ML estimates (not first-principles results).

## HF (Cmcm, #63)
ML-r2SCAN+rVV10 results
estimated direct band gap: 8.50 eV